Machine-learning estimates for possibly hypothetical materials (not first-principles results)

formula & symmetry & case & functional & heat of solution from its element [eV] \\
\hline
hexagonal Ru & P6$_3$/mmc & copper dissolved at low concentration & ML-DFT (r2SCAN) & 0.9 \\